Compound	Symmetry	Method	Remark	Highest zone-center phonon frequency [cm-1]
CuCrMnLaSbO₉	P1̄	ML-r²SCAN+U	without LO-TO splitting	736